Surrogate-model predictions

crystal  theory  remark  work of separation W_sep [J/m^2]
R3m NiS(02-21) with a Fm-3m Co(100) overlayer  ML-predicted r²SCAN+rVV10  -  2.75
P4/mmm MnGa(001) on F-43m GaSb(111)A  ML-predicted r²SCAN+rVV10  this method failed a lab check: work of separation  2.28
CuPd(110)/B-terminated NbB2(0001) (aluminium diboride type)  ML-predicted r²SCAN+rVV10  this method has passed no lab check, and failed one on pairs that react  3.68
Ibam SiS2(100) with a Cmc2_1 Mg2PN3(100) overlayer  ML-predicted r²SCAN+rVV10  -  0.33
AgMg(110)/V-terminated V3Si(111) (A15 type)  ML-predicted r²SCAN+rVV10  this method has passed no lab check, and failed one on pairs that react  2.52
P6_3/mmc AuSn(10-11) with a Cmcm SrSn(010) overlayer  ML-predicted r²SCAN+rVV10  -  1.42
Pm-3n Mo3Ga(110) with a R-3m PtCoO2(01-12) overlayer  ML-predicted r²SCAN+rVV10  -  3.24
Fm-3m Rb2S(110) with an Ia-3 La2O3(110) overlayer  ML-predicted r²SCAN+rVV10  -  0.84
C2/c CaAl4O7(100) with a P6_3/mmc Er(0001) overlayer  ML-predicted r²SCAN+rVV10  this method failed a lab check: work of separation  1.74
P6_3/mmc Ti2AlN(0001) with a Cmcm YGe3(001) overlayer  ML-predicted r²SCAN+rVV10  -  3.59
Fm-3m Ag(100) on Pnma YAlO3(100)  ML-predicted r²SCAN+rVV10  this method failed a lab check: work of separation  0.97
P63/mmc NiSb(10-11) on I4/mmm NbPd3(001)  ML-predicted r²SCAN+rVV10  -  3.75
Pm-3n V3Ge(110) with a C2/m Ni3Sn4(001) overlayer  ML-predicted r²SCAN+rVV10  -  3.61
CoAl(110)/SrHfO3(001) (orthorhombic perovskite type)  ML-predicted r²SCAN+rVV10  this method failed a lab check: a work of adhesion's change between two substrates  1.43
Fm-3m ScS(100) with a R3m NiS(11-20) overlayer  ML-predicted r²SCAN+rVV10  -  1.59
Pm-3m TbHg(110) with a Pmn2_1 WTe2(001) overlayer  ML-predicted r²SCAN+rVV10  -  1.19